Surrogate-model predictions

Within estimated HSE06, Ta occupying one Hf site adjacent to Ti substituting for Hf in polar orthorhombic HfO2 is found to have an energy gain upon Ta_Hf(-3) + Ti_Hf(-2) → Ta_Hf–Ti_Hf(-5) of -0.55 eV. A beryllium atom occupying a zirconium site paired with a fluorine atom occupying an oxygen site in HfZrO4 (space group Pc) (an ordered alloy) was studied in ML-HSE06, where its energy lowering upon pairing, Be_Zr(-2) + F_O(+1) → Be_Zr–F_O(-1) equals 1.02 eV. Within estimated HSE06, a nearest-neighbor pair of Zn replacing an In atom and Ca at an In site in cubic In2O3 is found to have a binding energy (positive if they attract) (between neutral defects) of 1.09 eV. The H_i defect as a nearest neighbour of W substituting for Al in w-AlN was studied in estimated HSE06, where its charge-conserving binding energy for W_Al(-1) + H_i(-1) → W_Al–H_i(-2) equals 0.29 eV. Within ML-predicted HSE06, an extra, interstitial gallium atom beside yttrium in place of one gallium atom in wurtzite GaN is found to have an equilibrium binding energy at mid-gap of 1 eV. A vacancy of Si next to interstitial Fe in diamond cubic Si was studied in surrogate HSE06, where its stabilization energy of the pair in v_Si(0) + Fe_i(+1) → v_Si–Fe_i(+1) equals 1.51 eV. Within surrogate HSE06, the Ga_O-N_O pair in fluorite CeO2 is found to have a Fermi-level-dependent binding energy at mid-gap of 2.05 eV. Within ML-predicted HSE06, Fe on Si's site next to Sc on Si's site in 4H-SiC is found to have a stabilization energy of the pair in Fe_Si(0) + Sc_Si(0) → Fe_Si–Sc_Si(0) of 0.64 eV.